Surrogate-model predictions

Q: What does surrogate r2SCAN+rVV10 give for polar orthorhombic hafnia-structured HfO2 (100) covered by Ca (111) (remark: this method failed a lab check: a work of adhesion's change between two substrates)?
A: The work of separation W_sep is 1.7 J m-2.

Q: What does surrogate r2SCAN+rVV10 give for P-6m2 WC (10-11) on top of R-3m Sb (0001)?
A: The work of separation W_sep is 1.8 J m-2.

Task: estimate the surrogate r2SCAN+rVV10 result for P-6m2 TaN (10-10) on top of I-42d ZnSnAs2 (110) (remark: this method failed a lab check: work of separation).
Answer: work of separation W_sep 0.5 J m-2

Task: estimate the surrogate r2SCAN+rVV10 result for R-3m Y2C (0001) on top of R-3m RbErS2 (0001) (remark: this method failed a lab check: work of separation).
Answer: work of separation W_sep 0.2 J m-2

Task: estimate the surrogate r2SCAN+rVV10 result for Pmmn TaNi3 (010) on top of P2_1/c Co2Al9 (001).
Answer: work of separation W_sep 4.7 J m-2

Task: estimate the surrogate r2SCAN+rVV10 result for Fddd TiSi2 (010) on top of R-3m PtCoO2 (11-20).
Answer: work of separation W_sep 3.1 J m-2

Task: estimate the surrogate r2SCAN+rVV10 result for Pnma CoB (001) on top of Pnma Cs2S (100) (remark: this method failed a lab check: work of separation).
Answer: work of separation W_sep 0.7 J m-2

Q: What does surrogate r2SCAN+rVV10 give for P-3m1 Nd2O3(0001) on P-3m1 MgBe2N2(0001)?
A: The work of separation W_sep is 0.9 J m-2.